Formula & Space group & Case & Theory & Result \\
\hline
Sr$_{3}$Ca$_{3}$Zn$_{4}$(102) surface & Amm2 & - & an ML model of the study of adsorption in HSE06+D4 (starting from r2SCAN's structures) & ΔE$_{ads}$ of O (HSE06-D4) -2.63 eV \\
Sr$_{2}$SnSe$_{3}$(20-1) surface & C2/c & - & ML-BEEF-vdW, on RPBE's structures & O adsorption energy (BEEF-vdW) 1.20 eV \\
Zn$_{18}$Ir$_{4}$PdPt(110) surface & Pnnm & - & ML-RPBE & adsorption energy of atomic oxygen at the GGA-RPBE level 0.38 eV \\
Zn4MnSe5 & I-4 & (100) surface & ML-RPBE & adsorption energy of atomic oxygen at the GGA-RPBE level 1.76 eV \\
Cu16SnSi7Se16S8 & Pm & (103) surface & an ML model of the study of adsorption in HSE06+D4 (starting from r2SCAN+rVV10's structures) & ΔE$_{ads}$ of O (HSE06-D4) 0.53 eV \\
HgBiAs(10-10) surface & R3m & - & ML-RPBE & CO adsorption energy using the revised PBE functional of Hammer, Hansen and Nørskov 0.08 eV \\
BiCuIrO$_{5}$(010) surface & P-1 & - & ML-RPBE & adsorption energy of atomic hydrogen at the GGA-RPBE level -1.29 eV \\
zeta-Cu$_{10}$Sn$_{3}$(0001) surface & P6$_{3}$/m & - & an ML model of the study of adsorption in HSE06 (starting from r2SCAN's structures) & DFT-HSE06 adsorption energy of atomic oxygen 0.91 eV \\
BaSr$_{12}$Ca$_{6}$(11-20) surface & R-3 & - & ML-RPBE & OH adsorption energy using the revised PBE functional of Hammer, Hansen and Nørskov -2.26 eV \\
Pd$_{2}$Pt$_{3}$(211) surface & P4/m & - & ML-r2SCAN meta-GGA & fluorine adsorption energy calculated with the r²SCAN functional 0.25 eV \\
NbAs(103) surface & I4$_{1}$md & - & ML-RPBE & CO adsorption energy using the revised PBE functional of Hammer, Hansen and Nørskov -1.53 eV \\
Ti2Cr5Ga5N10 & Pnma & (101) surface & ML-RPBE & OH adsorption energy using the revised PBE functional of Hammer, Hansen and Nørskov -1.03 eV \\